# Machine-learning estimates for known or invented materials (not first-principles results)

Formula  Space group  System  Method  Result
SrAl3B  #123  (001)-oriented surface  ML-RPBE  RPBE-calculated oxygen adsorption energy ΔE_O* -1.98 eV
V6CN2  #162  (20-21)-oriented surface  ML-DFT (r2SCAN)  COOH adsorption energy using the regularized-restored SCAN (r²SCAN) functional -2.95 eV
CoAsTe  Pmn21  (120) surface  ML-DFT (r2SCAN)  fluorine adsorption energy calculated with the r²SCAN functional -0.18 eV
Ta6Zn9NiRh3  #194  (0001)-oriented surface  ML-DFT (r2SCAN)  OH adsorption energy using the regularized-restored SCAN (r²SCAN) functional -1.76 eV
ScNbSi  #129  (111)-oriented surface  ML-DFT (r2SCAN)  fluorine adsorption energy calculated with the r²SCAN functional -2.71 eV
UIr  #63  (010)-oriented surface  ML-DFT (r2SCAN)  OH adsorption energy using the regularized-restored SCAN (r²SCAN) functional -1.53 eV
Sc2PdGe  #11  (100)-oriented surface  ML-RPBE  ΔE_OH* (RPBE) -1.82 eV
bismuth metasilicate (Bi2SiO5)  #36  (310)-oriented surface  an ML model of the study of adsorption in HSE06 (starting from r2SCAN's structures)  HSE06 adsorption energy of COOH -0.37 eV
Sr3Ga4P2Pd15  P-3m1  (21-32) surface  ML-RPBE  RPBE-calculated hydrogen adsorption energy ΔE_H* -0.42 eV
Mg3Pt  #194  (0001)-oriented surface  ML-RPBE  RPBE-calculated nitrogen adsorption energy ΔE_N* 0.32 eV
MgZn5P  #123  (001)-oriented surface  ML-DFT (r2SCAN)  oxygen adsorption energy calculated with the r²SCAN functional -0.42 eV
NbRhPt4  Cmmm  (111) surface  an ML model of the study of adsorption in HSE06 (starting from r2SCAN's structures)  DFT-HSE06 adsorption energy of atomic hydrogen -0.73 eV
AgMnSe2  P-3m1  (0001) surface  ML-DFT (r2SCAN)  CO adsorption energy using the regularized-restored SCAN (r²SCAN) functional -0.51 eV
Nb6SiGa2  #189  (11-20)-oriented surface  an ML model of the study of adsorption in HSE06 (starting from r2SCAN's structures)  HSE06 adsorption energy of OH -2.16 eV
Na4WO5  #2  (100)-oriented surface  ML-RPBE  ΔE_HCOO* (RPBE) -0.35 eV
ScCu3  #221  (111)-oriented surface  an ML model of the study of adsorption in HSE06+D4 (starting from r2SCAN's structures)  E_ads(H) from HSE06+D4 -0.70 eV